Sn₅NbSc₄P₃O₂₆ [R3c, no. 161] by ML-r2SCAN → me* 1.33 m_0
interface between TiB and AlGaN₂(101̄0) by ML-r²SCAN with HSE06 band edges (remark: this method failed a lab check) → Ec − EF at the interface 1.51 eV
Sn4GeSe5 [I4], N on Se's site by ML-r²SCAN+rVV10 with HSE06 band edges (remark: further charges may be stable) → acceptor level (-/0) above Ev 0.00 eV
Sn₇Ag₂Fe₂Al₄Ca₁₆ [I4/mcm, no. 140] by ML-r2SCAN → plasma energy 1.38 eV
Mg₇Zn₇Cd₇B₂W₃O₃₃ [Cmm2, no. 35], hydrogen in an interstitial position (Hᵢ) by an ML model of the study of a defect (r²SCAN, against HSE06's band edges) (remark: further charges may be stable) → defect formation energy for a midgap Fermi level, minimized over the allowed atomic chemical potentials -0.20 eV
TlInSb2 [P4mm], (110) surface by ML-r²SCAN+rVV10 → surface formation energy 0.41 J/m2
HfWTa₄ intermetallic [F4̄3m, no. 216] by ML-r2SCAN → bulk modulus B0 197 GPa
Er2Pt on CdTe(110) by ML-r²SCAN with HSE06 band edges (remark: this method failed a lab check; 4f levels left out) → Ec − EF at the interface -0.16 eV